Values estimated by a neural network for materials that may not exist:

When Cs2SbBr5 (I4mm) is calculated with ML-r²SCAN, the electron effective mass is 0.86 m0.